Machine-learning estimates, not calculations

ML-predicted r2SCAN+rVV10 gives Fm-3m NbC(100) on I-4 Ni3P(100) a work per unit area to separate the interface into two free surfaces of 2.83 J/m^2.
ML-predicted r2SCAN+rVV10 gives Sr2PdO3(001) covered by SmSI(0001) a work per unit area to separate the interface into two free surfaces of 0.37 J/m^2.